A fitted model's guesses (not simulated directly):

When glassy As-S-Sb-Si (24 at.% S, 18 at.% Sb and 10 at.% Si, balance As) is calculated with ML-r2SCAN+D3 (remark: a learned potential made the glass), the formation energy is -0.09 eV per atom. We ran ML-r2SCAN+D3 on glassy Te-Ge-Si (25 at.% Ge and 5 at.% Si, balance Te) (remark: a learned potential made the glass) and found that its formation energy is 0.06 eV per atom. When glassy Si24.2Sc10.1Ta3O46.4N16.3 is calculated with ML-r2SCAN (remark: a learned potential made the glass), the formation energy is -2.56 eV per atom. When glassy tellurium aluminum scandium oxide (Te0.52Al0.37Sc0.11O1.76) is calculated with ML-r2SCAN (remark: a learned potential made the glass), the formation energy is -2.21 eV per atom. We ran ML-r2SCAN on amorphous As53Al43Mo4 oxynitride with 30% N (remark: a learned potential made the glass) and found that its formation energy is -1.93 eV per atom. When amorphous As95Ta5 oxynitride with 12% N is calculated with ML-r2SCAN (remark: a learned potential made the glass), the formation energy is -1.69 eV per atom. When glassy La28Si7.5Y3.9O55.7N4.8 is calculated with ML-r2SCAN (remark: a learned potential made the glass), the formation energy is -3.30 eV per atom. When amorphous As46Ge11Se29S14 is calculated with ML-r2SCAN+D3 (remark: a learned potential made the glass), the formation energy is -0.03 eV per atom. When glassy As-S-Ga (33 at.% S and 18 at.% Ga, balance As) is calculated with ML-r2SCAN+D3 (remark: a learned potential made the glass), the formation energy is -0.21 eV per atom. When glassy silicon aluminum titanium oxide (Si0.64Al0.32Ti0.04O1.84) is calculated with ML-r2SCAN (remark: a learned potential made the glass), the formation energy is -2.97 eV per atom. When glassy Te-As-Si-Sb-S (22 at.% As, 21 at.% Si, 10 at.% Sb and 3 at.% S, balance Te) is calculated with ML-r2SCAN+D3 (remark: a learned potential made the glass), the formation energy is 0.03 eV per atom. We ran ML-r2SCAN on glassy Si22.3Al10.4Sc7.2O38.5N21.6 (remark: a learned potential made the glass) and found that its formation energy is -2.37 eV per atom. When amorphous Al94Sc6 oxide is calculated with ML-r2SCAN (remark: a learned potential made the glass), the formation energy is -3.14 eV per atom. When glassy Si22.7Al15.8O46.8N14.8 is calculated with ML-r2SCAN (remark: a learned potential made the glass), the formation energy is -2.47 eV per atom. When amorphous Sb13As13Si7S48Se19 is calculated with ML-r2SCAN+D3 (remark: a learned potential made the glass), the formation energy is -0.20 eV per atom. We ran ML-r2SCAN on glassy aluminum lanthanum silicon oxide (Al0.61La0.27Si0.12O1.56) (remark: a learned potential made the glass) and found that its formation energy is -3.30 eV per atom. When glassy Ta15.7Si14.3Mg5.7O46.3N18 is calculated with ML-r2SCAN (remark: a learned potential made the glass), the formation energy is -2.33 eV per atom. When glassy magnesium yttrium scandium germanium oxide (Mg0.44Y0.3Sc0.18Ge0.08O1.32) is calculated with ML-r2SCAN (remark: a learned potential made the glass), the formation energy is -3.16 eV per atom. When amorphous Ge41As16Se34S9 is calculated with ML-r2SCAN+D3 (remark: a learned potential made the glass), the formation energy is -0.08 eV per atom. When amorphous S92Ti8 oxide is calculated with ML-r2SCAN (remark: a learned potential made the glass), the formation energy is -1.97 eV per atom. When amorphous Al75S25 oxynitride with 35% N is calculated with ML-r2SCAN (remark: a learned potential made the glass), the formation energy is -2.28 eV per atom. We ran ML-r2SCAN on glassy Al20.7Si16.8Y2.4O43.9N16.2 (remark: a learned potential made the glass) and found that its formation energy is -2.51 eV per atom. We ran ML-r2SCAN on glassy scandium silicon tantalum oxide (Sc0.71Si0.25Ta0.04O1.665) (remark: a learned potential made the glass) and found that its formation energy is -3.41 eV per atom. We ran ML-r2SCAN+D3 on glassy As-S-Ge (29 at.% S and 5 at.% Ge, balance As) (remark: a learned potential made the glass) and found that its formation energy is 0.02 eV per atom. When glassy S-Ge-Sb (18 at.% Ge and 6 at.% Sb, balance S) is calculated with ML-r2SCAN+D3 (remark: a learned potential made the glass), the formation energy is -0.15 eV per atom. When glassy Se-Te-As-Sb-Si (26 at.% Te, 22 at.% As, 9 at.% Sb and 4 at.% Si, balance Se) is calculated with ML-r2SCAN+D3 (remark: a learned potential made the glass), the formation energy is -0.04 eV per atom. We ran ML-r2SCAN on glassy Al21.3Si11.3La9.2O38.5N19.8 (remark: a learned potential made the glass) and found that its formation energy is -2.54 eV per atom. When glassy silicon scandium oxide (Si0.61Sc0.39O1.805) is calculated with ML-r2SCAN (remark: a learned potential made the glass), the formation energy is -3.18 eV per atom. When amorphous Al45Ta28Si23Sc4 oxide is calculated with ML-r2SCAN (remark: a learned potential made the glass), the formation energy is -3.04 eV per atom. We ran ML-r2SCAN on amorphous Sb58La42 oxide (remark: a learned potential made the glass) and found that its formation energy is -2.50 eV per atom. We ran ML-r2SCAN on glassy silicon lanthanum scandium oxide (Si0.47La0.44Sc0.09O1.735) (remark: a learned potential made the glass) and found that its formation energy is -3.39 eV per atom. We ran ML-r2SCAN+D3 on glassy Te-Ge-Se-Ga (19 at.% Ge, 11 at.% Se and 8 at.% Ga, balance Te) (remark: a learned potential made the glass) and found that its formation energy is -0.04 eV per atom.